Estimated by a model fitted to DFT

| crystal | functional | remark | work of separation [J/m2] |
|---|---|---|---|
| film of MnAs(10-10) [P63/mmc] on SrMnO3(100) [Pm-3m] | estimated r2SCAN+rVV10 | this method failed a lab check: work of separation | 1.5 |
| film of Ni3S2(21-31) [R32] on FePt(101) [P4/mmm] | estimated r2SCAN+rVV10 | - | 2.1 |
| film of SrTl(100) [Pm-3m] on Si(111) [Fd-3m] | estimated r2SCAN+rVV10 | this method failed a lab check: work of separation | 2.4 |
| film of MoN(10-10) [P63mc] on SrTl(100) [Pm-3m] | estimated r2SCAN+rVV10 | - | 1.9 |
| P6/mmm MgB2(10-11) on F-43m LuNiSb(110) | estimated r2SCAN+rVV10 | this method failed a lab check: work of separation | 1.9 |
| film of W(111) [Im-3m] on LaB6(111) [Pm-3m] | estimated r2SCAN+rVV10 | - | 3.1 |
| film of PbSe(110) [Fm-3m] on TiO2(110) [P42/mnm] | estimated r2SCAN+rVV10 | - | 0.4 |
| TiSi(001) covered by Na(110) | estimated r2SCAN+rVV10 | this method has passed no lab check, and failed one on pairs that react | 1 |